These calculated values have been blurred a little, so none is exact.

Turning to O migration by the interstitial mechanism in CdTe (F-43m, zinc-blende, charge -2) (remark: The lowest form's or the saddle's largest moves, in the smaller cell and then in HSE06, add up to over 0.8 Å, so HSE06's value is less sure), the approximate hybrid DFT (HSE06) migration barrier for 3D percolation amounts to 1.59 eV.
Modelling interstitial Mn (Mnᵢ) diffusion in monoclinic zirconium(IV) oxide (P2₁/c, no. 14, doubly positive, unpaired electrons: 3) (remark: If the spin changes on the way, to 5 unpaired electrons, the barrier in r2SCAN could be as low as 2.84 eV; If the spin changes on the way, to 5 unpaired electrons, the barrier in HSE06 could be as low as 2.46 eV) with approximate hybrid DFT (HSE06), one finds that the migration barrier E_m in the [1 0 1] direction is about 3.80 eV.
Estimated association energy (positive means attraction) for neutral pair from neutral constituents for Na on Sr's site next to Nb on Ti's site in tetragonal SrTiO3 (I4/mcm) (remark: sensitive to the host's soft mode; the perfect host can distort, which the reference lacks) (approximate hybrid DFT (HSE06)): 3.4 eV.
Approximate DFT (r2SCAN) | Cl on S's site next to Re on W's site in 2H-WS2 (P63/mmc) (remark: at or just beyond a band edge in HSE06) | double donor level (+/2+) above E_v | -0.54 eV
Here the electron barrier height for a Pd contact on InAlAs₂(001) (remark: this method failed a lab check: a barrier's change between two contacts on one III–V crystal; this method failed a lab check: a barrier's change between two nitrides or other such compounds on Si or Ge) is given by approximate r2SCAN with HSE06 band edges as about 0.7 eV.
The approximate DFT (r2SCAN) number for the E_seg (from bulk Ge) of P in place of Ge at the interface of GaAs on Ge(001) (1.55×10¹⁴ per cm²) is -0.26 eV.
For a nearest-neighbor Mg_Hf–Ti_Hf pair in hafnium zirconate (Pc, no. 7, ordered alloy), the association energy (positive means attraction) for (Mg_Hf–Ti_Hf)⁴⁻ formed from Mg_Hf²⁻ + Ti_Hf²⁻ at the approximate hybrid DFT (HSE06) level of theory is about -0.54 eV.
The predicted association energy (positive means attraction) for (Cl_Se–O_Se)⁺ formed from Cl_Se⁺ + O_Se⁰ for a nearest-neighbor Cl_Se–O_Se pair in 2H-tungsten(IV) selenide, using approximate DFT (r2SCAN), is 0.1 eV.
Our approximate hybrid DFT (HSE06) estimate of the metastable donor level (0/+) below E_c for a nearest-neighbor B_Ga–C_N pair in wurtzite gallium mononitride (P6₃mc, no. 186) is about 2.9 eV.
The energy of segregation from the bulk that approximate r2SCAN (VASP, relaxed, k points: 4, spin orbit: False) assigns to Sn for Si in the film (site 8, with 8 Ti and 1 Si as neighbours) at a contact of amorphous Ti0.62Si0.38 on Si, sample 2 is 1.0 eV.
